Estimated by a model fitted to DFT

At the ML-estimated HSE06 level, the nearest-neighbour pair of Ta at a site normally held by W and Sc substituting for W in 2H-WSe2 (remark: shallow levels aren't counted) shows a transition level above valence band (0/-1) of 0.5 eV.

At the ML-predicted HSE06 level, diffusing Br interstitials [+1] in bixbyite Sc2O3 shows an activation energy for migration of 1.66 eV.

At the ML-predicted HSE06 level, an extra Fe atom between lattice sites paired with Al occupying one In site at nearest-neighbour distance in bixbyite In2O3 (Ia-3) shows a pair binding energy for a Fermi level at the conduction band's bottom of 0.33 eV.

At the ML-estimated HSE06 level, the nearest-neighbour configuration of one Ta atom in place of a host Al atom and an interstitial Fe atom in zinc-blende AlAs (remark: shallow levels aren't counted) shows a +3/+2 thermodynamic level (from VBM) of 0.14 eV.